compound; symmetry; case; method; remark; result
junction between In₀.₂₅Ga₀.₇₅As₀.₁₂₅Sb₀.₈₇₅ and InAlAs (62.5% In), coherently strained to (110)-oriented GaSb; -; -; ML-HSE06 + spin-orbit coupling; this method failed a lab check; CBO (In₀.₆₂₅Al₀.₃₇₅As relative to In₀.₂₅Ga₀.₇₅As₀.₁₂₅Sb₀.₈₇₅) -0.41 eV
ordered Mg₀.₅Cd₀.₅Te; Pna2₁, no. 33; -; ML-r2SCAN+rVV10; -; modulus of rigidity (G) 12.7 GPa
V₃Mg₅O₈; R-3m, no. 166; -; ML-r2SCAN+U and HSE06; -; ε∞ 3.78
Sc3CuSnS7; P63; Sn on Sc's site; ML-r2SCAN with HSE06 band edges; further charges may be stable; (0/-1) charge transition level above the VBM 0.84 eV